Surrogate-model predictions

With ML-predicted r2SCAN+rVV10, we obtain for a Fe₄N (110)/Cr₃C (010) stack a work of separation W_sep of 6.1 J/m^2.

With ML-predicted r2SCAN+rVV10, we obtain for an Ag₃Sn (100)/TaNi₂ (001) stack a work of separation W_sep of 3.2 J/m^2.